{"compound": "TiW2Au", "space_group": "P4/nmm", "method": "ML-r²SCAN", "absorption cross section per particle volume (C_abs/V) for a small sphere immersed in water, 400 to 700 nm [μm²/μm³]": 10}
{"compound": "Sr2RhAgIn4", "space_group": "Amm2", "method": "ML-r²SCAN", "absorption cross section per particle volume (C_abs/V) for a small sphere immersed in water, 400 to 700 nm [μm²/μm³]": 18}
{"compound": "Ca6Ag6Sn9Bi3Sb2", "space_group": "F-43m", "method": "ML-r²SCAN", "absorption cross section per particle volume (C_abs/V) for a small sphere immersed in water, 400 to 700 nm [μm²/μm³]": 15}
{"compound": "Ir2SbSn2", "space_group": "P21/m", "method": "ML-r²SCAN", "absorption cross section per particle volume (C_abs/V) for a small sphere immersed in water, 400 to 700 nm [μm²/μm³]": 14}
{"compound": "Sr2Se3Al4Si", "space_group": "P-4m2", "method": "ML-r²SCAN", "absorption cross section per particle volume (C_abs/V) for a small sphere immersed in water, 400 to 700 nm [μm²/μm³]": 15}
{"compound": "La11Y4GeSe13S6", "space_group": "Pmmm", "method": "ML-r²SCAN", "absorption cross section per particle volume (C_abs/V) for a small sphere immersed in water, 400 to 700 nm [μm²/μm³]": 8.5}
{"compound": "palladium hydride", "space_group": "P42/mmc", "method": "ML-r²SCAN", "absorption cross section per particle volume (C_abs/V) for a small sphere immersed in water, 400 to 700 nm [μm²/μm³]": 22}
{"compound": "CaPd6Au2", "space_group": "P42/mnm", "method": "ML-r²SCAN", "absorption cross section per particle volume (C_abs/V) for a small sphere immersed in water, 400 to 700 nm [μm²/μm³]": 19}